ML-r2SCAN predicts that the Zr-Pd-Ga compound ZrPd12Ga6 (space group R-3, rhombohedral) has a plasma frequency of 3.27 eV.
ML-r2SCAN+rVV10 gives amorphous Al74Zr26 oxide (remark: a learned potential made the glass) a formation energy of -3.35 eV/atom.
ML-r2SCAN+rVV10 gives Cm AlGa3N4(010) [wurtzite (11-20)] on Fd-3m HfPt2(111) (remark: this method failed a lab check) a work of separation of 3.13 J/m².
ML-HSE06 gives Y2Cu2GeO6 (space group Cmcm, orthorhombic) an electronic permittivity of 4.13.
ML-r2SCAN gives barium strontium aluminum germanide (BaSrAl2Ge2) (space group P-3m1, trigonal) a shear modulus of 37.6 GPa.
ML-r2SCAN with HSE06 band edges predicts that Nb3Ga2 deposited on GaP (110) (remark: this method failed a lab check) has an electron barrier of 1.11 eV.
ML-r2SCAN gives the (001) surface of Zr3Ge4Sb2 (space group C2) a surface energy of 1.04 J/m2.
ML-r2SCAN with HSE06 band edges gives IrSn2 deposited on GaN (000-1) (remark: this method failed a lab check) an electron barrier of 1.72 eV.
an ML model of a dielectric-dependent hybrid + spin-orbit coupling predicts that the PbTiO3/Pb0.5Ba0.5HfO3 interface on LaAl0.75Sc0.25O3(001) (remark: this method failed a lab check) has an electron barrier from the first layer into the second of 0.99 eV.
ML-r2SCAN+U and HSE06 gives nickel tin fluoride (NiSnF6) (space group R-3, rhombohedral) a static dielectric constant of 4.86.
ML-HSE06 + spin-orbit coupling predicts that the ZnTe0.3125Se0.6875/Mg0.625Cd0.375S interface on ZnSe(001) (remark: this method failed a lab check) has a hole barrier from the first layer into the second of 1.72 eV.
ML-r2SCAN+rVV10 gives the (01-12) face of potassium lanthanum cerium sulfide (K4LaCe3S8) (space group R-3m, rhombohedral) a surface energy of 0.53 J/m2.
ML-r2SCAN+rVV10 predicts that the (100) surface of Cu2ZnSiSe2S2 (space group C2) has an ionization potential of 4.90 eV.
ML-DD-RSH-CAM gives phosphorus incorporated on the sulfur sublattice (P_S) in dysprosium hafnium sulfide (Dy2HfS5) (space group Pnma, orthorhombic) (remark: further charges may be stable; 4f levels left out) a transition level above valence band (+1/0) of 0.83 eV.
ML-r2SCAN+rVV10 gives 1L-α-In2Se3 (octahedral In down)/HfN (100) a unrelaxed work of separation of 2.49 J/m².
ML-HSE06 predicts that interstitial Se in Mg16Te9Se4S3 (space group Pmn21) (remark: further charges may be stable) has a transition level above valence band (+1/0) of 0.47 eV.